{"formula": "monoclinic Bi₄Se₆Te₃Y₂", "sg": "P2/m", "xc": "ML-r2SCAN+rVV10", "modulus of rigidity (G) [GPa]": 19}
{"formula": "monolayer GaS on VTe2", "xc": "ML-r2SCAN+rVV10 with HSE06 band edges", "remark": "this method failed a lab check", "electron barrier height [eV]": 1.2}
{"formula": "rhombohedral AgNi₃PbTi₃Zn₄", "sg": "R-3m", "xc": "ML-r2SCAN meta-GGA", "bulk modulus K [GPa]": 121}
{"formula": "ScZr2O3", "sg": "P-62m", "xc": "ML-r2SCAN meta-GGA", "formation energy per atom [eV/atom]": -3.0}
{"formula": "triclinic CaO₅SnTi", "sg": "P-1", "xc": "ML-r2SCAN meta-GGA", "average lattice thermal conductivity κ_L at 300 K without isotope scattering (Boltzmann transport equation, r2SCAN) [W m⁻¹ K⁻¹]": 2.6}
{"formula": "orthorhombic SiS₂(010) with a tetragonal Hf₂Si(001) overlayer", "xc": "ML-r2SCAN+rVV10", "remark": "this method failed a lab check", "interface separation energy [J/m²]": 2.4}
{"formula": "monoclinic C₄H₅DyN₂O₇S", "sg": "P2₁/c", "case": "(100)-oriented surface, from the bulk band edges", "xc": "ML-HSE06 hybrid DFT", "remark": "4f levels left out", "ionisation energy [eV]": 7.7}
{"formula": "tetragonal Cu₂FeSrTe₄", "sg": "I-42m", "xc": "ML-r2SCAN+rVV10", "formation energy per atom [eV/atom]": -0.5}
{"formula": "RbNbAl2Cu2Se7", "sg": "Ama2", "xc": "ML-r2SCAN meta-GGA", "effective mass of holes [m0]": 1.8}
{"formula": "triclinic Al₆Cu₅Ge₁₁NaP₂₀Se₄", "sg": "P1", "xc": "ML-HSE06 hybrid DFT", "estimated E_gap [eV]": 1.4}
{"formula": "orthorhombic Ga₃LaO₆", "sg": "Pnma", "xc": "ML-r2SCAN meta-GGA", "effective mass of holes [m0]": 5}
{"formula": "orthorhombic AsAu₃Ca₂Pd₄Zr₃", "sg": "Cmm2", "xc": "ML-r2SCAN meta-GGA", "ħω_p [eV]": 2.8}
{"formula": "monoclinic Al₂As₄Ba₂Ca", "sg": "C2/m", "case": "C replacing As (C_As)", "xc": "ML-r2SCAN+rVV10 with HSE06 band edges", "remark": "further charges may be stable", "acceptor level (0/-) above E_v [eV]": 0.0}
{"formula": "I4/mcm TiSb2(101) on F-43m GaP(110)", "xc": "ML-r2SCAN+rVV10 with HSE06 band edges", "remark": "this method failed a lab check", "electron barrier height [eV]": 1.2}
{"formula": "Cu(Au) alloy at 650 K", "xc": "ML-r2SCAN meta-GGA", "ΔG_seg at grain boundaries [eV]": -0.3}
{"formula": "Ru(0001) on Sn-ended Ti2SnC(0001) (211 MAX structure)", "xc": "ML-r2SCAN+rVV10", "remark": "this method failed a lab check", "work of interfacial separation per unit area [J/m²]": 3.6}